# Estimates from a network trained on simulations (not simulated directly)

ML-DD-r2SCANH run on AcLa₃H₁₂O₁₂ in No. 176 finished: predicted band gap = 7.67 eV
ML-HSE06 run on Hg₁₀As₃P₂Se₁₅ in No. 221 finished: predicted band gap = 0.00 eV
ML-HSE06 run on C₈H₅Cd₂NSe₈ in No. 2 finished: predicted band gap = 2.16 eV
ML-HSE06 run on Li₂GaGeSe₄ in No. 31 finished: predicted band gap = 0.00 eV
ML-HSE06 run on CsMn2(As2O7)2 in Im-3m finished: predicted band gap = 0.95 eV
ML-HSE06 run on GeSeCl₂ in No. 52 finished: predicted band gap = 3.45 eV
ML-GW (G0W0@r2SCAN) run on Y₂Tm₃MnAl₆Fe₄O₂₄ in No. 2 (remark: 4f levels left out) finished: predicted band gap = 2.10 eV
ML-HSE06 run on nickel manganese telluride NiMn₂Te₄ in No. 12 finished: predicted band gap = 0.00 eV
ML-HSE06 run on CsTh₃H₂S₆I₇ in No. 4 finished: predicted band gap = 3.27 eV
ML-HSEsol run on LiMg₂₆Se₂₆Cl in No. 216 finished: predicted band gap = 3.40 eV
ML-HSE06 run on CsZnP₃O₉ in No. 146 finished: predicted band gap = 7.02 eV
ML-HSE06 run on MgZrTe₃MoO₁₅ in No. 102 finished: predicted band gap = 2.91 eV